About these data: all values are estimated by a machine-learned model of the named method and are neither calculated nor measured. Some random noise has been added.

The ML-r²SCAN number for the relaxed work of separation of tetragonal zirconia-type HfO₂(101) coated with Pt(001), with a sheet density of 2.2e14 Ti atoms per cm² at the boundary (remark: not checked against measurements) is 1.46 J m⁻².
Here the work of separation (relaxed separated slabs minus the joined interface, per unit area, with the impurity on its preferred side) for the Pt(001)/KCl(110) interface with C at 2.2 atoms per nm² (remark: not checked against measurements) is given by ML-r²SCAN as 0.42 J m⁻².
We consider a film of TiN(001) on Nb₂O₅(111) with 5.0 atoms/nm² of S at the interface (remark: this method failed a lab check: a work of adhesion's change between two substrates), for which the ML-r2SCAN+rVV10 relaxed adhesion energy (work per area to split the interface, minimized over which surface keeps the impurity) is about 0.5 J m⁻².
For a system consisting of Pb(001) bonded to TaSi₂(101̄1) with 9.9e14 atoms/cm² of Cl in between (remark: this method has passed no lab check, and failed one on pairs that react), the ML-r2SCAN+rVV10 work of separation (relaxed separated slabs minus the joined interface, per unit area, with the impurity on its preferred side) is about 0.4 J m⁻².
The predicted separation energy per unit area (after relaxation, impurity kept on the side that minimizes the energy) for TiN(001) on polar orthorhombic hafnia-type HfO₂(100) with C at 0.19 monolayer coverage between them (remark: this method failed a lab check: a work of adhesion's change between two substrates), using ML-r2SCAN+rVV10, is 1.60 J m⁻².
With exchange and correlation described by ML-r2SCAN+rVV10, the relaxed separation energy per unit area for the Co(0001)/CeO₂(111) interface with an amount of H equivalent to 0.43 ML (remark: this method failed a lab check: a work of adhesion's change between two substrates) is 1.12 J m⁻².
[ML-r²SCAN] The separation energy per unit area (after relaxation, impurity kept on the side that minimizes the energy) for Au(001) on Li₂O(110) with 4.5 atoms of Cl per square nanometre trapped beneath the film (remark: not checked against measurements) is 0.3 J m⁻².
Note that the ML-r²SCAN relaxed separation work for the Ag(111)/PtCoO₂(011̄2) interface with 2.3 B atoms per square nanometre (remark: not checked against measurements) is 1.0 J m⁻².
What does ML-r2SCAN+rVV10 give for the interfacial work of separation of the In(101)-on-MoB₂(101̄4) interface carrying Ti at an areal density of 11.8 nm^-2 (remark: this method has passed no lab check, and failed one on pairs that react)? 3.2 J m⁻².
The short answer is that the ML-r2SCAN+rVV10 relaxed work of separation (cost per unit area of detaching the film, with the impurity on the more favourable face) for Ni(001) in contact with β-gallia-type Ga₂O₃(010) across an interface containing N at 0.77 monolayer coverage (remark: this method failed a lab check: a work of adhesion's change between two substrates) is 0.5 J m⁻².
Next is a film of V(110) on LaAlO₃(112̄0) with 8.7 atoms of Ti per square nanometre at the interface (remark: not checked against measurements), where ML-r²SCAN puts the work of separation at about 2.1 J m⁻².
Turning to an interface holding 9.7 atoms of Mn per square nanometre between Al(001) and Al-terminated AlB₂(0001) (remark: not checked against measurements), the ML-r²SCAN relaxed separation work amounts to 3.3 J m⁻².
The ML-r2SCAN+rVV10 functional places the film-substrate work of separation (including relaxation, with the impurity remaining on the surface where it is more stable) for CuZn(110)/Mg-terminated KMgF₃(001) with 13.8 F atoms per square nanometre between film and substrate (remark: this method failed a lab check: a work of adhesion's change between two substrates) at about 0.40 J m⁻².
Checked the ML-r²SCAN film-substrate work of separation (including relaxation, with the impurity remaining on the surface where it is more stable) for the interface between In(101) and NbSi₂(0001) containing 11.4 atoms of B per square nanometre (remark: not checked against measurements) and got 1.04 J m⁻².
